Th5Si3 (RT): ML-estimated enthalpy of formation from the elements = -0.71 eV/at.